ML estimates for real and hypothetical materials (not calculations).

Calculations on Zn2BeTe3 (space group Cmc21) with ML-r2SCANh yield a static dielectric constant ε0 of 9.3.
With ML-r2SCAN and r2SCAN+rVV10, we obtain for Zn5TeS4 (space group I-4) a static dielectric constant ε0 of 9.0.
Calculations on MgIn2Te2Se2 (space group C2) with ML-r2SCAN and r2SCAN+rVV10 yield a static dielectric constant ε0 of 9.8.
With ML-r2SCAN, we obtain for AsCsH6N2Se2 (space group C2/c, No. 15) a static dielectric constant ε0 of 7.1.